Learned estimates of DFT results

Within ML-r²SCAN with HSE06's shift, amorphous silicon strontium scandium oxynitride (Si<sub>0.4</sub>Sr<sub>0.38</sub>Sc<sub>0.22</sub>O<sub>0.604</sub>N<sub>0.604</sub>) (remark: a learned potential made the glass; this method failed a lab check) is found to have an estimated optical gap E<sub>opt</sub> from Tauc extrapolation of 3.78 eV.